Calculated results with some random noise added

We ran approximate HSE06 on a nearest-neighbor pair of a Ge atom occupying an Al site and C substituting for Al in α-Al2O3 and found that its binding energy (positive if they attract) (between neutral defects) is 1.82 eV. When interstitial Si beside P at a Si site in diamond cubic Si (Fd-3m) is calculated with approximate HSE06 (remark: P_Si–Si_i(+1) has rearranged away from the named sites), the fixed-charge binding energy (q = +1) is 0.94 eV. We ran approximate HSE06 on a complex of substitutional Sc on the Si sublattice and an O atom at an interstitial site in 4H-SiC and found that its ε(-1/-3) referenced to the valence band edge is 3.87 eV. When the C_O-Lu_Hf complex in monoclinic HfO2 is calculated with approximate HSE06, the (+3/+2) level measured from the valence band maximum is 2.92 eV. We ran approximate HSE06 on a complex of B replacing a Mg atom and B at a Mg site in rock-salt MgO and found that its 0/-1 level relative to the VBM is 6.53 eV. We ran approximate HSE06 on the 1NN complex of Li at an interstitial site with substitutional C on the N site in wurtzite GaN and found that its transition level above valence band (+1/0) is 0.39 eV. We ran approximate r2SCAN on In_int with charge +1 in wurtzite AlN (remark: r2SCAN's barrier changed by +0.47 eV from the smaller supercell to the larger, so it may not be converged in the cell's size) and found that its long-range migration barrier (within the (0 0 1) plane) is 0.64 eV. When Zr replacing a Si atom paired with an extra, interstitial Cu atom in alpha-quartz SiO2 is calculated with approximate HSE06 (remark: the host may rearrange around Zr_Si–Cu_i(-1); the host may rearrange around Cu_i(-1)), the binding energy (positive if they attract) (Fermi level at the conduction band's bottom) is 0.41 eV. When chlorine migration by the vacancy mechanism in La2O3 (P-3m1) (hexagonal, on O's site, paired with a vacancy of O, charge +1) is calculated with approximate r2SCAN (remark: If the spin changes on the way, to 2 unpaired electrons, the barrier in r2SCAN could be as low as 2.40 eV; If the spin changes on the way, to 2 unpaired electrons, the barrier in HSE06 could be as low as 2.57 eV), the diffusion barrier (within the (0 0 1) plane) is 2.44 eV. We ran approximate HSE06 on the Cl_O-N_O complex in monoclinic ZrO2 and found that its binding energy evaluated at mid-gap is 0.65 eV. We ran approximate HSE06 on Si on C's site next to Sn on C's site in C (Fd-3m) and found that its reaction energy gain for Si_C(0) + Sn_C(0) + 2 h⁺ → Si_C–Sn_C(+2) is -0.53 eV. We ran approximate HSE06 on substitutional Sn on the Zn site adjacent to the V_Zn defect in wurtzite ZnO (P63mc) and found that its charge-neutral pair binding energy is 5.28 eV. When a Cu atom occupying a Ga site paired with Sn at a Ga site in zinc-blende GaAs (F-43m) is calculated with approximate HSE06 (remark: at or just beyond a band edge in HSE06), the +1/0 level relative to the VBM is 0.15 eV. We ran approximate HSE06 on one Al atom in place of a host Ge atom in the first coordination shell of a single Al atom replacing Ge in rutile GeO2 and found that its binding energy (positive if they attract) (Fermi level at mid-gap) is -0.59 eV. When a nearest-neighbor pair of a H atom at an interstitial site and Ti replacing a Si atom in β-Si3N4 (P63/m) is calculated with approximate HSE06, the position of the 0/-1 level above the VBM is 3.4 eV. We ran approximate HSE06 on Al on Hf's site next to Si on Hf's site in HfZrO4 (Pc) (an ordered alloy) (remark: the host may rearrange around Al_Hf–Si_Hf(+1)) and found that its (+1/0) level measured from the valence band maximum is 0.82 eV. When Mg on the B sublattice adjacent to the Mg_B substitutional defect in h-BN is calculated with approximate HSE06 (remark: Mg_B–Mg_B can rearrange into a lower defect), the transition level above valence band (0/-2) is 2.92 eV.